A fitted model's guesses for real and hypothetical materials (not simulated directly)

Within ML-r2SCAN with HSE06 band edges, a ScCu/AlGaN2(0001) Schottky junction (remark: this method failed a lab check) is found to have a φBn of 1.3 eV.
Within ML-RPBE, the (0001) face of V25Ti3 (R-3m) is found to have a RPBE ΔE_ads(*H) of -0.8 eV.
an ErAs/GaSb(001) Schottky junction was studied in ML-r2SCAN with HSE06 band edges (remark: this method failed a lab check; 4f levels left out), where its φBn equals 0.4 eV.
Within ML-HSE06 with spin-orbit coupling where it matters, averaged at 300 K, over all directions, Si3B22C4 (P1) is found to have an avg. mh* at the HSE06 level of 0.7 m0.
RhMgSrP2 (I-4m2) was studied in ML-r²SCAN, where its shear modulus of elasticity equals 42 GPa.
Within ML-r2SCAN with HSE06 band edges, a Hf5Si3/Si(111) Schottky junction, with segregated Sc (remark: this method failed a lab check) is found to have a φBn of 0.3 eV.
Within an ML model of an optimally tuned hybrid with spin-orbit coupling, Cs6RbSiAs7Sb15 (P1) is found to have a predicted E_gap of 1.6 eV.
Within ML-r2SCAN with hybrid band edges, amorphous Sr2N2O7 on 4H-SiC (remark: a learned potential made the glass; this method failed a lab check) is found to have a conduction band offset (Sr2N2O7 minus 4H-SiC) of 0.6 eV.
Zn2VO5H (Pnma) was studied in ML-HSE06, where its predicted E_gap equals 4.4 eV.
Within ML-r²SCAN, Ca2BN2I (Pnma) (remark: without LO-TO splitting) is found to have a highest-frequency Γ mode without LO–TO splitting of 1764 cm-1.
The (001) face of Ga2MnS4 (Pnma) was studied in ML-r²SCAN, where its γ_surf equals 0.4 J/m².
Within ML-r2SCAN with HSE06 band edges, a HfN/c-BN(001) Schottky junction (remark: this method failed a lab check) is found to have a φBn of 3.5 eV.
Cu2P2Se5 (C2/m) was studied in ML-r2SCAN+rVV10, where its plasma energy equals 1.5 eV.
Within ML-r²SCAN, In2Zn2Sc (I4/mmm) is found to have an E_form of -0.2 eV per atom.
Within ML-r2SCAN+rVV10, Ag3Rb2Cs7As2I6 (R-3m) is found to have an E_form of -1.2 eV per atom.
Within ML-r2SCAN+rVV10 with HSE06 band edges, I4/m Zr5Te4(110) on Pnna SnWO4(010) (remark: this method failed a lab check) is found to have a φBn of 0.1 eV.
Within ML-r2SCAN+rVV10, Mg3TeSe2 (Immm) is found to have an effective mass of holes of 0.6 m0.
Within ML-r²SCAN, the (110) face of BNbO4 (I4_1) is found to have an ionisation energy of 8.3 eV.
Within ML-r²SCAN, the (10-11) face of NdTeF (P6_3/mmc) is found to have a γ_surf of 0.6 J/m².
Within ML-r2SCAN+rVV10, InAsS4 (I-4) (300 K) is found to have a lattice thermal conductivity κl in the absence of isotopic disorder of 2.9 W/m·K.
CuPS3 (C2/m) was studied in ML-r2SCAN+rVV10, where its E_form equals -0.2 eV per atom.
Within ML-HSE06 with spin–orbit coupling, InP/In0.9375Ga0.0625As0.8125P0.1875 on In0.25Ga0.75Sb(001) (remark: this method failed a lab check) is found to have a ΔEc (In0.9375Ga0.0625As0.8125P0.1875 relative to InP) of -0.4 eV.
Within ML-r2SCAN, quasi-harmonic to first order, Ca6CdSnP6 (Pbcm) is found to have an αV/3 at 300 K (r2SCAN) of 14 ×10⁻⁶ K⁻¹.
The (010) face of BaB2S4 (Cc) (from the bulk band edges) was studied in ML-r²SCAN, where its ionisation energy equals 5.9 eV.